# Surrogate-model predictions for known or invented materials

ML-HSE06 run on Sr₂SbF(110) (space group P4/nmm), from the bulk band edges finished: ionization potential = 2.96 eV
ML-HSE06 run on scandium tungsten nitride Sc₃WN₅ (space group C2/c), (101) facet, from the bulk band edges finished: ionization potential = 5.27 eV
ML-HSE06 run on TbTaO4 (space group C2/c), (010) surface, from the bulk band edges (remark: 4f levels left out) finished: ionization potential = 8.58 eV
ML-HSE06 run on silver niobium oxide AgNb₃O₈ (space group P2₁/c), (001) facet, from the bulk band edges finished: ionization potential = 8.21 eV
ML-r²SCAN+U run on copper scandium fluoride CuScF₆ (space group Cm), (110) facet, from the bulk band edges finished: ionization potential = 10.38 eV
ML-HSE06 run on Al₂AsP(112̄0) (space group R3m), from the bulk band edges finished: ionization potential = 5.90 eV
ML-HSE06 run on Na₂MoO₄ (sodium molybdate) (space group Fddd), (111) facet, from the bulk band edges finished: ionization potential = 6.90 eV
ML-r²SCAN+rVV10 run on Sc₂SSe₂(001) (space group Immm), from the bulk band edges finished: ionization potential = 5.93 eV
ML-HSE06 run on TeS₂ (tellurium disulfide) (space group R3̄m), (0001) facet, from the bulk band edges finished: ionization potential = 6.27 eV
ML-HSE06 run on Na4Be2SnSi6O18·2H2O (space group C2/c), (100) surface, from the bulk band edges finished: ionization potential = 7.98 eV
ML-HSE06 run on chalcopyrite MgGeSb₂(001), from the bulk band edges finished: ionization potential = 4.95 eV
ML-r2SCAN run on thallium iron sulfide TlFe₂S₃ (space group P2₁/m), (101̄) facet, from the bulk band edges finished: ionization potential = 5.49 eV
ML-HSE06 run on barium tin oxide Ba₄Sn₃O₁₀ (space group Cmce), (010) facet, from the bulk band edges finished: ionization potential = 5.19 eV
ML-HSE06 run on K₂SnAs₂O₆(101̄3) (space group P3̄m1), from the bulk band edges finished: ionization potential = 6.17 eV
ML-r2SCAN run on hafnium molybdenum oxide HfMoO₅ (space group C2/c), (001) facet, from the bulk band edges finished: ionization potential = 8.29 eV
ML-r²SCAN+U run on VSiO₃(010) (space group Cmcm), from the bulk band edges finished: ionization potential = 4.77 eV
ML-r2SCAN run on BaH8 (space group C2/m), (111) surface, from the bulk band edges finished: ionization potential = 5.53 eV
ML-r2SCAN run on EuNpIrO6F4 (space group C2/c), (100) surface, from the bulk band edges finished: ionization potential = 7.54 eV
ML-HSE06 run on magnesium scandium nitride MgScN₂ (space group P2/c), (110) facet, from the bulk band edges finished: ionization potential = 4.15 eV
ML-HSE06 run on BaNi2Fe(AsO4)3 (space group Imma), (110) surface, from the bulk band edges finished: ionization potential = 7.49 eV
ML-HSE06 run on C₂₀H₃₂O₂Si₄(001) (space group P1̄), from the bulk band edges finished: ionization potential = 5.37 eV
ML-HSE06 run on lithium strontium molybdenum nitride Li₃SrMoN₃ (space group R3̄), (101̄4) facet, from the bulk band edges finished: ionization potential = 2.92 eV
ML-HSE06 run on TeO₃ (tellurium trioxide) (space group Ama2), (010) facet, from the bulk band edges finished: ionization potential = 10.75 eV
ML-r2SCAN run on Zn2As2O7 (space group C2/c), (111) surface, from the bulk band edges finished: ionization potential = 7.81 eV